Compound, Symmetry, Functional, Average LO phonon energy [meV]
tetragonal Sr5As2S2, I-42m, ML-r²SCAN+rVV10 and r²SCAN, 24.1
B2Ru2S7, Immm, ML-r2SCAN meta-GGA, 51.9
tetragonal Rb2Mg2HF5, P4/mmm, ML-r2SCAN meta-GGA, 60.2
orthorhombic HgCdAsF, Pmma, ML-r²SCAN+rVV10 and r²SCAN, 21.3
Cd2Ge2SbP3, C2, ML-r²SCAN+rVV10 and r²SCAN, 32.7
AgTcO4, I41/a, ML-r2SCAN meta-GGA, 27.4
triclinic Rb7Ga2Au5O5, P-1, ML-r2SCAN meta-GGA, 18.4
triclinic CaLa4TeSI2F8, P-1, ML-r2SCAN meta-GGA, 34.1
cubic ZnDy2O4, Fd-3m, ML-r2SCAN meta-GGA, 64.3
monoclinic Sr6Li2Ag4S9, C2/m, ML-r²SCAN+rVV10 and r²SCAN, 30.6
triclinic NaSrFeF6, P-1, ML-r2SCAN meta-GGA, 42.4
orthorhombic TaNb3O10, Cmcm, ML-r2SCAN meta-GGA, 81.3
orthorhombic LuF3, Cmcm, ML-r2SCAN meta-GGA, 54.5
hexagonal CdSe, P6_3mc, ML-r²SCAN+rVV10 and r²SCAN, 25.7
tetragonal Na2CaThF8, I-4m2, ML-r2SCAN meta-GGA, 47.5
trigonal HfTh2As2W4O23, P-3m1, ML-r²SCAN+rVV10 and r²SCAN, 62.3
hexagonal Rb8Li4Ti3Sb8Se, P6_3/mmc, ML-r²SCAN+rVV10 and r²SCAN, 16.3
cubic Mg4Al6O12Se, I-43m, ML-r2SCAN meta-GGA, 69.0
Ca3Ga3SbSi2O14, P321, ML-r2SCAN meta-GGA, 44.7
monoclinic Sr2Hf3S8, C2/m, ML-r²SCAN+rVV10 and r²SCAN, 35.5
triclinic Cs19Tl2In20Hg2Pb4, P-1, ML-r2SCAN meta-GGA, 12.0
orthorhombic SrBiO2I, Cmcm, ML-r2SCAN meta-GGA, 34.4
RaMgPF, P4/nmm, ML-r2SCAN meta-GGA, 32.5
cubic Tb2Ti2S7, Fd-3m, ML-r2SCAN meta-GGA, 35.9